Surrogate-model predictions

NbAs2(001)/SnO2(110) by estimated r²SCAN+rVV10 (remark: this method failed a lab check: work of separation) → work of separation per unit area 2.12 J/m^2